hexagonal W$_{72}$FeY$_{23}$ [P$\bar{6}$m2]
functional: ML-DFT (r2SCAN)
atomisation energy per atom: 7.09 eV atom⁻¹

orthorhombic PbCa$_{2}$O$_{4}$ [Pccn]
functional: ML-DFT (r2SCAN)
atomisation energy per atom: 4.93 eV atom⁻¹

Pd2Cu4Au5 [P-1]
functional: ML-DFT (r2SCAN)
atomisation energy per atom: 3.79 eV atom⁻¹

rhombohedral Pd$_{6}$Ba$_{2}$As [R$\bar{3}$m]
functional: ML-DFT (r2SCAN)
atomisation energy per atom: 4.11 eV atom⁻¹